tetragonal Be4ZrN4 (space group P4/nbm, No. 125) was studied in ML-r2SCAN meta-GGA, where its static k value equals 16.5.
Within ML-r2SCAN+D3, Ge–Si–Se–S glass (20 at.% Ge, 9 at.% Si, 53 at.% Se and 18 at.% S) (remark: a learned potential made the glass) is found to have a predicted bandgap without tail states of 1.95 eV.
trigonal Cs3RbHg2H8 (space group P-3m1, No. 164) was studied in ML-r2SCAN meta-GGA, where its predicted band-gap energy equals 3.64 eV.
The O self-interstitial in rhombohedral CaMg3(ZrO3)4 (space group R32, No. 155) was studied in ML-HSE06 hybrid DFT (remark: further charges may be stable), where its acceptor level (0/−) above Ev equals 2.43 eV.